Crystal & Space group & Method & Reflectance (450 nm) [%] \\
\hline
BaRu$_{2}$Al$_{2}$B & P4/mmm & ML-r2SCAN & 38.0 \\
ZrGe$_{2}$Si$_{3}$ & I4/mmm & ML-r2SCAN & 61.7 \\
FeRu$_{6}$Sn$_{14}$ & Im$\bar{3}$m & ML-r2SCAN & 49.2 \\
YRhMgZn & P4mm & ML-r2SCAN & 47.8 \\